Predictions of a model fitted to DFT for possibly hypothetical materials

Within ML-r²SCAN+rVV10, a film of Pd4S (100) on Pt2Si (101), coincidence cell 3 (remark: this method failed a lab check) is found to have a work per unit area to separate the interface into two free surfaces of 3.11 J/m².

Si0.85Ca0.15O1.368N0.321 glass was studied in ML-r²SCAN+rVV10 (remark: a learned potential made the glass), where its volumetric mass density equals 2.55 g/cc.

Os (0001) bonded to MoSi2 (001) was studied in ML-r²SCAN+rVV10 (remark: this method failed a lab check), where its reversible work per unit area to separate the interface into two free surfaces equals 4.83 J/m².

Within ML-DFT (r2SCAN), NbTi on amorphous HfSiO4 with 4.5 O/nm² between them (remark: a learned potential made the glass) is found to have a rigid work of separation of 2.15 J/m².

Within ML-DFT (r2SCAN), Al1 Cu1 Ge1 N4 Sn1 (#82) (remark: without LO-TO splitting) is found to have an ω_max(Γ) of 760 cm^-1.

Within ML-r²SCAN+rVV10, a film of Au (100) on Ca3Ti2O7 (100), coincidence cell 2 (remark: this method failed a lab check) is found to have a work per unit area to separate the interface into two free surfaces of 0.87 J/m².

a BiScO3/PbZrxTi1−xO3 (x = 0.25) heterostructure, coherently strained to (001)-oriented PbHfO3 was studied in an ML model of a dielectric-dependent hybrid+SOC (remark: this method failed a lab check), where its valence-band offset (BiScO3 minus PbZr0.25Ti0.75O3) equals -0.23 eV.

Within ML-HSEsol, Be27 Br1 S26 (#216) is found to have a predicted band gap of 0.00 eV.

Within ML-r²SCAN+rVV10, a (11-20) slab of Bi2 In2 S5 Se5 (#156) (from the bulk band edges) is found to have an ionization potential of 5.51 eV.

Within ML-RPBE, a (100) slab of As1 O3 Rb3 S1 (#11) is found to have an adsorption energy of atomic hydrogen at the GGA-RPBE level of 0.87 eV.

Within ML-DFT (r2SCAN), Al2 Li1 Mn4 Y3 (#186) is found to have an electrical resistivity at 300 K of 140 μΩ-cm.

Within an ML model of a learned potential, amorphous Ge29As14Te57 is found to have a volumetric mass density of 5.23 g/cc.